Values estimated by a neural network for known or invented materials (not first-principles results)

Q: What does ML-r²SCAN+rVV10 give for the CuCdAlTe$_{3}$(1 0 $\bar{1}$) surface (space group Cm, #8) (from the bulk band edges)?
A: The ionization potential is 4.81 eV.

Q: What does ML-HSE give for the Na$_{4}$CaGe$_{2}$Te$_{6}$(0 0 1) surface (space group C2, #5) (from the bulk band edges)?
A: The ionization potential is 4.25 eV.

Q: What does ML-r²SCAN+rVV10 give for the Li$_{2}$ZrTe$_{3}$(2 0 $\bar{1}$) surface (space group C2/m, #12) (from the bulk band edges)?
A: The ionization potential is 4.56 eV.

Task: estimate the ML-r²SCAN+U result for the Mg$_{4}$SnO$_{5}$(0 0 1) surface (space group C2/m, #12) (from the bulk band edges).
Answer: ionization potential 4.17 eV

Q: What does ML-HSE give for the rubidium silicofluoride(3 3 1) surface (space group Fm$\bar{3}$m, #225) (from the bulk band edges)?
A: The ionization potential is 9.89 eV.

Task: estimate the ML-r²SCAN+U result for the ferrous selenate(0 1 1) surface (space group Pnma, #62) (from the bulk band edges).
Answer: ionization potential 6.95 eV

Task: estimate the ML-r²SCAN+rVV10 result for the Ca$_{5}$Sn$_{2}$P$_{6}$(1 0 1) surface (space group Pbam, #55) (from the bulk band edges).
Answer: ionization potential 3.27 eV

Task: estimate the ML-r²SCAN result for the (010) surface of Cs2Al2SiHgSe7 (space group Fddd) (from the bulk band edges).
Answer: ionization potential 5.20 eV